Values estimated by a neural network for real and hypothetical materials (not simulated directly):

ML-r²SCAN+rVV10 run on NdPS4 in I4_1/acd, tetragonal, at 300 K finished: ω at 90% κ_ph accumulation = 60.6 cm^-1
ML-DFT (r2SCAN) run on Ba3SrMgSi6AgO18 in P2_1/c, monoclinic, at 300 K finished: ω at 90% κ_ph accumulation = 223 cm^-1
ML-DFT (r2SCAN) run on GaScY2O6 in Cmc2_1, orthorhombic, at 300 K finished: ω at 90% κ_ph accumulation = 182 cm^-1
ML-DFT (r2SCAN) run on TaBe2Cr2Se4S2 in Cm, at 300 K finished: ω at 90% κ_ph accumulation = 103 cm^-1
ML-r²SCAN+U run on Ti2CoSr2O7 in P-42_1m, tetragonal, at 300 K finished: ω at 90% κ_ph accumulation = 284 cm^-1
ML-DFT (r2SCAN) run on YP in P6_3/mmc, hexagonal, at 300 K finished: ω at 90% κ_ph accumulation = 159 cm^-1
ML-r²SCAN+rVV10 run on CdK2Rb2Sb2 in R-3m, rhombohedral, at 300 K finished: ω at 90% κ_ph accumulation = 57.4 cm^-1
ML-DFT (r2SCAN) run on NaBiS2 in C2/c, at 300 K finished: ω at 90% κ_ph accumulation = 147 cm^-1
ML-DFT (r2SCAN) run on Dy4Ni4SbAs3 in F-43m, at 300 K finished: ω at 90% κ_ph accumulation = 119 cm^-1
ML-DFT (r2SCAN) run on Cd2Ga4CuS3O4 in P1, at 300 K finished: ω at 90% κ_ph accumulation = 108 cm^-1
ML-DFT (r2SCAN) run on Co4LaAs6 in C2/c, monoclinic, at 300 K finished: ω at 90% κ_ph accumulation = 150 cm^-1
ML-r²SCAN+rVV10 run on SnSi3Te4 in R3m, at 300 K finished: ω at 90% κ_ph accumulation = 108 cm^-1